These calculated values have been blurred a little, so none is exact.

For the Sn-O pair (Sn<sub>In</sub>–O<sub>i</sub>) in c-indium oxide, we find the approximate HSE06 hybrid DFT pairing energy (positive means attraction) for neutral pair from neutral constituents to be -0.08 eV.
For diffusion of N-site F via N vacancies in boron nitride (BN) (F-43m, zinc-blende, triply positive) (remark: The guest and the vacancy have formal charges of one sign, so they may repel, and be kept together only by the definition), approximate r2SCAN meta-GGA gives the barrier to long-range migration in three dimensions as about 5.5 eV.
In the case of the Na-H pair (Na<sub>Zn</sub>–H<sub>i</sub>) in sphalerite (zinc sulfide), the charge-state transition level (-2/0) referenced to the VBM from approximate r2SCAN meta-GGA is 1.78 eV.
For the W-Y pair (W<sub>Hf</sub>–Y<sub>Hf</sub>) in HZO (HfZrO<sub>4</sub>) (Pc, alloy in an ordered configuration), we find the approximate PBE0 pairing energy (positive means attraction) for W<sub>Hf</sub><sup>0</sup> + Y<sub>Hf</sub><sup>-1</sup> → (W<sub>Hf</sub>-Y<sub>Hf</sub>)<sup>-1</sup> to be about 0.3 eV.
The approximate HSE06 hybrid DFT pairing energy (positive means attraction) for neutral pair from neutral constituents for Ga on Si's site next to interstitial F in diamond cubic Si (Fd-3m) is 1.92 eV.
The approximate HSE06 hybrid DFT band offset shift (In<sub>0.5</sub>Al<sub>0.5</sub>As − InP) for interfacial Bi occupying As or P lattice sites in the In<sub>0.5</sub>Al<sub>0.5</sub>As/InP(001) heterostructure (1.43 x 10^14 cm^-2) is -0.02 eV.
The approximate PBE0 functional places the charge-state transition level (-1/0) referenced to the VBM for the As-Mg pair (As<sub>Si</sub>–Mg<sub>Si</sub>) in quartz (silica) (P3<sub>2</sub>21) at about 2.14 eV.
We report the approximate r2SCAN with HSE06 band edges n-type Schottky barrier height for a titanium nitride/gallium antimonide (001) Schottky junction (remark: this method failed a lab check: a barrier's change between two contacts on one III–V crystal; this method failed a lab check: a barrier's change between two nitrides or other such compounds on Si or Ge) as 0.26 eV.
As for P42/mnm MoO2(100) on I4/mmm Ba2ZrO4(110) (remark: this method failed a lab check: a barrier's change between two metals on one substrate), the p-type Schottky barrier height with approximate r2SCAN+rVV10 with HSE06 band edges comes out at 2.5 eV.
When N in place of As at the interface of AlAs on GaAs(001) (0.78×10¹⁴ per cm²) is treated with approximate r2SCAN meta-GGA, the band offset shift (AlAs − GaAs) is 0.01 eV.
For the pairing energy (positive means attraction) for O<sub>Se</sub><sup>0</sup> + H<sub>i</sub><sup>+1</sup> → (O<sub>Se</sub>-H<sub>i</sub>)<sup>+1</sup> for the O-H pair (O<sub>Se</sub>–H<sub>i</sub>) in 2H-tungsten diselenide (P6<sub>3</sub>/mmc), the approximate r2SCAN meta-GGA value is 0.3 eV.
Applied to Al on Si's site next to P on Si's site in Si2N2O (Cmc21), approximate HSE06 hybrid DFT gives the pairing energy (positive means attraction) for neutral pair from neutral constituents as about 5.77 eV.
For a bilayer with MoSSe on top of hafnium diselenide (remark: this method failed a lab check: barrier for holes), the valence band discontinuity ΔE<sub>v</sub> (positive if higher in HfSe<sub>2</sub>) expected from approximate r2SCAN+rVV10 with HSE06 band edges is -0.9 eV.
What does approximate r2SCAN meta-GGA give for the solute partitioning energy from silicon into Si<sub>0.5</sub>Ge<sub>0.5</sub> of C substituting for Ge or Si at the Si<sub>0.5</sub>Ge<sub>0.5</sub>/Si(111) heterointerface (1.95 x 10^14 cm^-2) (remark: the alloy is an ordered stand-in)? 0.0 eV.
Approximate HSE06 hybrid DFT predicts the band offset shift (AlAs − GaAs) for nitrogen occupying the arsenic site at the boundary between the AlAs layer and the underlying GaAs(001) (1.56 x 10^14 cm^-2) to be about 0.00 eV.
Approximate HSE06 hybrid DFT puts the charge-state transition level (0/+1) under the CBM for the F-Zn pair (F<sub>O</sub>–Zn<sub>In</sub>) in bixbyite indium oxide (Ia-3) at about 2.5 eV.
